Output of a DFT surrogate for known or invented materials (not simulated directly)

[ML-r2SCAN with HSE06 band edges] MgCu2/AlGaN2(0001) (remark: this method failed a lab check): electron injection barrier = 2.07 eV